{"compound": "NaPO2", "space_group": "P21/c", "method": "ML-r2SCAN", "electronic permittivity by r2SCAN": 2.63}
{"compound": "P-6m2 WC(10-10) on I41/amd GdVO4(110), fit 2", "method": "ML-r2SCAN+rVV10", "remark": "this method failed a lab check", "work of separation [J/m²]": 0.85}
{"compound": "face-centered cubic Pb", "system": "dilute solid solution of platinum", "method": "ML-r2SCAN", "heat of solution from its element [eV]": 0.03}
{"compound": "Hf0.8Ba0.2O1.8 on top of Ge", "method": "ML-r2SCAN with hybrid band edges", "remark": "a learned potential made the glass; this method failed a lab check", "electron barrier [eV]": 2.80}
{"compound": "Sr3In2Sn3O12", "space_group": "Ia-3d", "system": "(110) surface", "method": "ML-r2SCAN+rVV10", "ionization energy [eV]": 5.21}
{"compound": "CaEuZnSi3", "space_group": "Fmmm", "system": "(110) surface", "method": "ML-r2SCAN", "surface energy [J/m²]": 0.97}
{"compound": "β-Al1.5In0.25Ga0.25O3/β-Al1.25In0.5Ga0.25O3 on β-Al1.25In0.25Ga0.5O3(−201)", "method": "an ML model of a dielectric-dependent hybrid+SOC", "remark": "this method failed a lab check", "hole barrier from the first layer into the second [eV]": -0.33}
{"compound": "Cs2SiSn2BS6", "space_group": "P-1", "method": "ML-r2SCAN+rVV10", "estimated band gap [eV]": 2.27}
{"compound": "amorphous SiO2/HfO2 with an oxide layer of 75% Ca and 25% Nd", "method": "ML-r2SCAN", "remark": "a learned potential made the glass; this method failed a lab check; the HfO2 is largely crystalline", "threshold shift [V]": -0.815}
{"compound": "PPd8", "space_group": "I4/mmm", "method": "ML-r2SCAN", "estimated band gap [eV]": 0.00}
{"compound": "stack of two NbS2Br2 monolayers", "method": "ML-r2SCAN+rVV10", "remark": "this method failed a lab check", "work of separation [J/m²]": 0.224}
{"compound": "Ba3WO6", "space_group": "P21/c", "system": "neutral O vacancy, O-rich", "method": "ML-r2SCAN", "formation energy [eV]": 5.77}